compound	symmetry	method	electron effective mass [m_e]
Hg₄Bi₂O₇	Pnma	ML-r2SCAN	0.9
PbBi₂O₄	P-4	ML-r2SCAN	0.7
AuIn₅Te₈	P-42m	ML-r2SCAN+rVV10	0.11
Zn₂NH	I4₁/amd	ML-r2SCAN	0.23